Estimates from a network trained on simulations for materials that may not exist.

With ML-HSE06, we obtain for BaCr2O4 (Fd-3m) a high-frequency dielectric constant of 4.16.
With ML-HSE06, we obtain for SiSn2WO7 (Fdd2) a high-frequency dielectric constant of 4.66.
Calculations on Rb2MgBr4 (I4/mmm) with ML-r²SCAN yield an optical dielectric constant calculated with r2SCAN of 2.76.
Calculations on RaCa2V2Bi2O11 (R32) with ML-HSE06 yield a high-frequency dielectric constant of 3.75.
With ML-r²SCAN, we obtain for ordered Mg0.5Zn0.5O (P31m) a high-frequency dielectric constant of 3.46.
Calculations on BiF3 (R-3c) with ML-HSE06 yield a high-frequency dielectric constant of 2.83.
With ML-r²SCAN, we obtain for Fe2TeO6 (Pbcn) a high-frequency dielectric constant of 5.79.
Calculations on Sr2MgWO6 (I4/mmm) with ML-HSE06 yield a high-frequency dielectric constant of 3.91.